Surrogate-model predictions

| formula | method | remark | work of separation [J/m²] |
|---|---|---|---|
| Pd3S(111) on Be2C(111) | ML-r2SCAN+rVV10 | this method failed a lab check: work of separation | 2.3 |
| FeRh(100) on AgSbF6(100) | ML-r2SCAN+rVV10 | this method failed a lab check: work of separation | 2.7 |